Estimated by a model fitted to DFT

Task: estimate the ML-estimated hybrid DFT (HSE06) result for the hydrogen-silver pair (H$_{i}$–Ag$_{Mg}$) in MgO [Fm$\bar{3}$m, no. 225].
Answer: binding energy E$_{b}$ (isolated defects minus complex) for Ag$_{Mg}$′ + H$_{i}$′ ⇌ (Ag$_{Mg}$-H$_{i}$)′′ -0.12 eV